About these data: all values are estimated by a machine-learned model of the named method and are neither calculated nor measured. Some random noise has been added.

For S at an interstitial site in the first coordination shell of F at a site normally held by Si in silicon, the binding energy (cost of moving the two defects far apart, all species neutral) expected from ML-estimated HSE06 is about 3.7 eV.
ML-estimated HSE06 trap binding energy (last interstitial only, all species neutral, positive if trapped) for one Al atom in an interstitial position bound to a single S2V defect in Ge: 4.10 eV.
Entry for an interface between Sn and Si(001) containing Ge on a host lattice site (remark: an idealized interface): ML-estimated r2SCAN bulk-to-interface transfer energy (dopant energy at the best interface site minus that in the semiconductor) = -0.4 eV.
Method: ML-estimated HSE06; property: neutral complex binding energy; structure: F occupying one Ge site and B at a site normally held by Ge side by side in SiGe, ordered as zinc blende (the real alloy is random); value: 0.69 eV.
ML-estimated HSE06 puts the total vacancy-dopant binding energy for the Be2Se2V cluster in silicon (remark: all defects neutral) at 8.80 eV.
System: Sb substituting for Si at the interface of Si(001) with an overlayer of Zr5Pb3 (remark: an idealized interface); functional: ML-estimated r2SCAN; interface segregation energy (referenced to the dopant inside the semiconductor, negative if the best interface site attracts it): about -1.27 eV.
The entry for the Ni(001)-on-RuO2(110) (rutile structure) interface carrying F at an areal density of 11.5 nm^-2 (remark: this method has passed no lab check, and failed one on pairs that react) records the ML-estimated r2SCAN+rVV10 relaxed work of separation (cost per unit area of detaching the film, with the impurity on the more favourable face) as about 0.9 J/m².
Turning to a complex of substitutional Br on the N site and an extra vanadium atom between lattice sites at nearest-neighbour separation in BN (P63/mmc), the ML-estimated HSE06 defect-pair binding energy (all species neutral, positive for attraction) amounts to about 2.15 eV.
System: an interface between NbB (relaxed from COD 1511254) and Si(001) containing Zn at a site normally held by Si (remark: an idealized interface); functional: ML-estimated r2SCAN; solute segregation energy (energy with the dopant at its preferred interface site less that with it in the semiconductor): -2.1 eV.
With ML-estimated HSE06, the cluster binding energy (isolated neutral vacancy and dopants minus the neutral cluster) for the vacancy-dopant cluster Mg3AsV in Si is 6.68 eV.
Modelling one Mn atom in an interstitial position at the buried interface of Zn-covered Si(110) (remark: an idealized interface) with ML-estimated r2SCAN, one finds that the interfacial dopant segregation energy is -1.30 eV.
We consider the Pd(111)/Hf-ended orthorhombic perovskite-type SrHfO3(101) boundary decorated with 9.0 atoms of B per square nanometre (remark: this method failed a lab check: a work of adhesion's change between two substrates), for which the ML-estimated r2SCAN+rVV10 relaxed separation work is 1.3 J/m2.
